ML-r2SCAN meta-GGA gives CaPd₃P [P4/nmm] a hydrostatic bulk modulus of 119 GPa.
ML-r2SCAN meta-GGA predicts that Sc4Zr3O12 [R-3] has a hydrostatic bulk modulus of 195 GPa.
ML-r2SCAN meta-GGA predicts that CuAg(SeO₃)₂ [C2/c] has a hydrostatic bulk modulus of 27 GPa.
ML-r2SCAN meta-GGA predicts that Li₁₂Sb₃Si₄ [I-43d] has a hydrostatic bulk modulus of 36 GPa.
ML-r2SCAN meta-GGA gives Zr₄MgP [P4/mcc] a hydrostatic bulk modulus of 101 GPa.
ML-r²SCAN+U predicts that Sr₅BiNi₂O₁₀ [I4/mmm] has a hydrostatic bulk modulus of 116 GPa.
ML-r²SCAN+rVV10 gives Y(NH₃)₅(BH₄)₃ [P2/m] a hydrostatic bulk modulus of 17 GPa.
ML-r2SCAN meta-GGA predicts that CaIrLiGa [F-43m] has a hydrostatic bulk modulus of 74 GPa.
ML-r2SCAN meta-GGA gives Al₄Cu₂W [Cmce] a hydrostatic bulk modulus of 140 GPa.
ML-r²SCAN+rVV10 gives La₇Ge₃N₂ [I4/mmm] a hydrostatic bulk modulus of 68 GPa.
ML-r2SCAN meta-GGA gives NaIr₂H₃ [Cmce] a hydrostatic bulk modulus of 103 GPa.
ML-r2SCAN meta-GGA predicts that Ta₂₄TiCu₃W₈ [Amm2] has a hydrostatic bulk modulus of 221 GPa.
ML-r2SCAN meta-GGA gives LaSi4 [I4/mmm] a hydrostatic bulk modulus of 87 GPa.
ML-r2SCAN meta-GGA predicts that Ba₆TaTi₆Ga₈Rh₁₃ [Immm] has a hydrostatic bulk modulus of 75 GPa.
ML-r2SCAN meta-GGA gives Y₂CoRhAl [P-4m2] a hydrostatic bulk modulus of 90 GPa.
ML-r2SCAN meta-GGA predicts that BFeSi₃ [Cmmm] has a hydrostatic bulk modulus of 169 GPa.